Wherever a method is named below, the value is a machine-learned estimate of what it would give, not a calculation or measurement. Some random noise has been added.

Question: For a single Sb atom replacing Si at the plane of contact between HfN and SiGe(110) (remark: an idealized interface), what is the segregation energy (best interface site versus semiconductor bulk, negative values favour pile-up) in surrogate DFT (r2SCAN)? Answer: about -1.6 eV.
Estimated pair binding energy (positive = bound) for neutral defects for a defect pair of the nickel interstitial and a silver-for-silicon substitution ($\mathrm{Ni_{i}}$–$\mathrm{Ag_{Si}}$) in sinoite (N$_2$OSi$_2$) (surrogate hybrid DFT (HSE06)): 5.70 eV.
The entry for rhenium diboride-type ReB2(10-10) coated with Al(001), with 0.88 ML of Cl at the boundary (remark: not checked against measurements) records the surrogate DFT (r2SCAN) relaxed separation work (lower of the values for leaving the impurity on the film or on the substrate) as about 0.9 J/m².
The surrogate hybrid DFT (HSE06) prediction for the pair binding energy (neutral defects, > 0 is attractive) of a complex of F at the O position and Sc at the Zn position in monoclinic GaInO4Zn (P2/m, monoclinic, atomically ordered alloy) is 0.88 eV.
The surrogate hybrid DFT (HSE06) functional places the Eb (neutral pair from neutral constituents, isolated defects minus complex) for the Sc–vacancy complex (Sc_i–Va_N) in c-BN at about 7.3 eV.
Applied to the Ni(001)/rock salt-type TiN(001) interface with O at 1/2 monolayer coverage (remark: not checked against measurements), surrogate DFT (r2SCAN) gives the relaxed work of separation as 1.7 J/m².
The value we adopt for the surrogate DFT (r2SCAN) interfacial segregation energy (energy at the preferred interface site, taking the semiconductor interior as zero) of an interface between a-Hf0.7Al0.3O1.59N0.18 and SiGe(001) containing an extra Fe atom between lattice sites (remark: an idealized interface; a learned potential made the glass) is -0.2 eV.
If you need the interfacial work of separation for the Sn(100)/rock salt-type VC(001) interface with 1/2 ML of Cl (remark: this method has passed no lab check, and failed one on pairs that react), surrogate r2SCAN+rVV10 gives 0.9 J/m².
For a complex of B-site Cd and a H interstitial in cubic boron arsenide (No. 216), the surrogate hybrid DFT (HSE06) E_bind for neutral pair from neutral constituents (positive if bound) is about 1.9 eV.
In this work, the solute segregation energy (energy with the dopant at its preferred interface site less that with it in the semiconductor) for a single Ni interstitial located at the Ge(001)/PtAl2 (relaxed from COD 9009032) boundary (remark: an idealized interface) at the surrogate DFT (r2SCAN) level is -1.6 eV.
Property: trap binding energy (last interstitial only, all species neutral, positive if trapped); system: interstitial N bound to a vacant site bordered by three C in substitutional positions in diamond cubic silicon (#227); surrogate hybrid DFT (HSE06) value: 1.58 eV.
According to surrogate hybrid DFT (HSE06), the binding energy Eb (neutral defects, positive if bound) for the Sr-Pt pair (Sr_Zn–Pt_i) in zinc selenide ZnSe equals 0.7 eV.
Property: solute segregation energy (energy with the dopant at its preferred interface site less that with it in the semiconductor); system: an extra H atom between lattice sites in the interfacial region of YGe/Si(001) (remark: an idealized interface); surrogate DFT (r2SCAN) value: about -2.4 eV.
